These calculated values have been blurred a little, so none is exact.

Approximate r2SCAN (Ansatz, on VASP's structure, k points: 4) | phosphorus incorporated interstitially in an amorphous Zr0.50Si0.50 film contacting Si (site 2 of sample 2, with 3 zirconium and 3 silicon neighbors) | ΔE_seg (bulk reference) | about -1.4 eV
The predicted ΔE_seg (bulk reference) for the S-doped a-Ti0.50(Si,Ge)0.50/Si0.5Ge0.5 interface (sample 10, dopant on Si site 1 in layer 1, coordination 2 Ti + 2 Ge + 1 Si), using approximate r2SCAN (VASP, relaxed), is -2.74 eV.
Approximate r2SCAN (VASP, relaxed) ΔE_seg (bulk reference) for the indium impurity occupying silicon site 1 in plane 3, surrounded by 4 Si, at an amorphous Ti0.50Si0.50 contact on silicon (sample 11): -0.6 eV.
The approximate r2SCAN (VASP, relaxed) result for the ΔE_seg (bulk reference) of the antimony impurity occupying silicon site 1 in plane 3, surrounded by 4 Si, at an amorphous Ti0.62Si0.38 contact on silicon (sample 2) is about -0.51 eV.
Approximate r2SCAN (VASP, relaxed) | Se for Si in plane 2 (site 4, with 2 Ti and 3 Si as neighbours) at a contact of amorphous Ti0.50Si0.50 on Si, sample 23 | ΔE_seg (bulk reference) | about -1.8 eV
The approximate r2SCAN (Ansatz, unrelaxed, cells: 2, k points: 3) functional places the ΔE_seg (bulk reference) for P for Si in plane 2 (site 1, with 3 Ge and 1 Si as neighbours) at a contact of amorphous Ni0.50(Si,Ge)0.50 on Si0.5Ge0.5, sample 4 at -0.97 eV.
